Surrogate-model predictions

| Compound | Symmetry | Case | Functional | Remark | Result |
|---|---|---|---|---|---|
| Al2O3 | R-3c | migration of interstitial Cr, corundum, charge +1 | surrogate r2SCAN | - | activation energy for migration 3.01 eV |
| alpha-quartz SiO2 | P3221 | substitutional Na on the Si site adjacent to interstitial K | ML-predicted HSE06 | shallow levels aren't counted | ε(-1/-2) above the valence band maximum 3.81 eV |
| wurtzite GaN | P63mc | nearest-neighbor pair of an extra, interstitial oxygen atom and indium on the gallium site | ML-predicted HSE06 | shallow levels aren't counted | ε(0/-2) above the valence band maximum 2.48 eV |
| m-HfO2 | - | W_Hf substitutional defect next to the Na_i defect | ML-HSE06 | - | binding energy for all-neutral constituents 1.14 eV |
| 3C-SiC | - | S on C's site next to interstitial Cl | ML-predicted HSE06 | - | binding energy (attraction positive) for S_C(+2) + Cl_i(+1) → S_C–Cl_i(+3) -1.2 eV |
| anatase TiO2 | I41/amd | complex of aluminum in place of one titanium atom and rhenium in place of one titanium atom | ML-predicted HSE06 | - | binding energy in the neutral charge state 2.93 eV |
| zincite (ZnO) | - | 1NN complex of a single Zn interstitial with an interstitial F atom | estimated HSE06 | - | charge-conserving binding energy for F_i(-1) + Zn_i(+2) → F_i–Zn_i(+1) 1.45 eV |
| fluorite CaF2 | - | Re on Ca's site next to Si on Ca's site | ML-predicted HSE06 | shallow levels aren't counted | 0/-1 ionization level above the VBM 7.87 eV |
| silicon | - | P_Si-Fe_i complex | ML-predicted HSE06 | - | charge-conserving binding energy for P_Si(+1) + Fe_i(0) + e⁻ → P_Si–Fe_i(0) 0.01 eV |
| GeO2 | P3121 | Br(O) diffusing via V(O), q = +3, α-quartz | estimated HSE06 | - | migration barrier 2.81 eV |
| bixbyite In2O3 | Ia-3 | one H atom in an interstitial position next to Mo occupying one In site | ML-predicted HSE06 | - | stabilization energy of the pair in Mo_In(+2) + H_i(+1) → Mo_In–H_i(+3) -0.63 eV |
| cubic GaAs | - | Cl_As substitution paired with a lithium interstitial | ML-predicted HSE06 | shallow levels aren't counted | +1/-1 charge-state transition energy above the VBM 1.31 eV |
| C | Fd-3m | complex of substitutional scandium on the carbon sublattice and a hydrogen interstitial | surrogate HSE06 | - | binding energy (positive if they attract) (Sc_C(0) + H_i(+1) → Sc_C–H_i(+1)) 2.45 eV |
| BeO | P63mc | 0 state of the Ru interstitial, wurtzite | ML-r2SCAN | - | kinetic barrier to long-range diffusion 1.36 eV |
| β-Ga$_2$O$_3$ | - | F at an interstitial site paired with vanadium at an interstitial site | ML-predicted HSE06 | - | association energy for F$_\text{i}^{-1}$ + vanadium$_\text{i}^{+1}$ ⇌ (F$_\text{i}$–vanadium$_\text{i}$)$^{0}$ (positive if bound) 0.81 eV |
| Hf0.5Zr0.5O2 in hafnia's polar orthorhombic form, with Hf and Zr in alternate (001) planes | - | Ta at a site normally held by Hf with the Mn_i defect as its nearest neighbour | ML-HSE06 | - | binding energy (attraction positive) for Ta_Hf(-3) + Mn_i(-1) → Ta_Hf–Mn_i(-4) 0.58 eV |